* Pd8P [I4/mmm], (001) surface: ML-r2SCAN+rVV10 surface energy γ 1.81 J m-2
* Al₂Li₃O₆ (131) surface [#12]: ML-r2SCAN+U surface energy γ 0.76 J m-2
* FeCo₅Ni₂ (110) surface [#139]: ML-DFT-r2SCAN surface energy γ 2.58 J m-2
* RbNaMgCl4 [P21/m], (101) surface: ML-r2SCAN+rVV10 surface energy γ 0.24 J m-2